Estimated by a model fitted to DFT

the PtS(110) (P4_2/mmc)/BaMg2P2(0001) (P-3m1) interface was studied in ML-predicted r2SCAN+rVV10, where its work of separation equals 1.91 J/m². Pm-3m SrTl(110) on P63/mmc InGaO3(11-20) was studied in ML-predicted r2SCAN+rVV10 (remark: this method failed a lab check: work of separation), where its work of separation equals 2.02 J/m².